Formula, Space group, Theory, 12 component of the elastic stiffness tensor in Voigt notation [GPa]
PdGeS4, P2/m, ML-r2SCAN+rVV10, 41
BaMgAg2Ga2, P-3m1, ML-DFT (r2SCAN), 46
ordered ZnSe1.5S0.5, P1, ML-r2SCAN+rVV10, 29
Sr2Mo2N5, C2/m, ML-DFT (r2SCAN), 84
Sc6Ge2SeAs3, C2/m, ML-DFT (r2SCAN), 43
B3Zr2In3, Pmmm, ML-DFT (r2SCAN), 66
Gd6Tm23N, Fm-3m, ML-DFT (r2SCAN), 30
Rb7Hg4TlTe4, P-43m, ML-r2SCAN+rVV10, 10
Al8Pd2Pt, C2/m, ML-DFT (r2SCAN), 84
MnIr4, I4/m, ML-DFT (r2SCAN), 188
Na2Ba(SO4)2, C2/c, ML-DFT (r2SCAN), 32
Hf2LaFe3, P4/mmm, ML-DFT (r2SCAN), 53
Sr6Hf2CuAg2Sb2, Pmma, ML-DFT (r2SCAN), 24
ScTiP, P4/nmm, ML-DFT (r2SCAN), 108
Bi3Zn2Ta3O14, R-3m, ML-DFT (r2SCAN), 120
LaMoGe2, Cmcm, ML-DFT (r2SCAN), 71
Tl4Sn3O12, P1, ML-DFT (r2SCAN), 128
Sn8H7EuO9Cu, P-1, ML-r2SCAN+rVV10, 17
La2AuW3Pt4, P-4m2, ML-DFT (r2SCAN), 137
V2CrPt, P4/mmm, ML-DFT (r2SCAN), 111
Ni5PtAl3, P-62m, ML-DFT (r2SCAN), 162
Mn2Ru4GaSn, R3m, ML-DFT (r2SCAN), 133
TiV2Pd8, C2/m, ML-DFT (r2SCAN), 149
Ta2PtSe6, C2/m, ML-r2SCAN+rVV10, 16